Estimated by a model fitted to DFT

| formula | symmetry | case | functional | remark | result |
|---|---|---|---|---|---|
| cubic boron monoarsenide | F4̄3m | Na–Sn complex (Naᵢ–Sn_B) | estimated HSE06 | shallow levels aren't counted | E(2+/0) - E_VBM 1.63 eV |
| theta-aluminum(III) oxide | - | C–P complex (Cᵢ–P_Al) | ML-estimated HSE06 | shallow levels aren't counted | E(0/2−) - E_VBM 5.48 eV |
| HfZrO4 | Pc | La on Zr's site next to Mn on Zr's site, an ordered alloy | surrogate HSE06 | shallow levels aren't counted | E(2−/3−) - E_VBM 3.03 eV |
| c-boron nitride | - | Lu–Ag complex (Lu_B–Ag_B) | ML-estimated HSE06 | shallow levels aren't counted | E(+/0) - E_VBM 0.51 eV |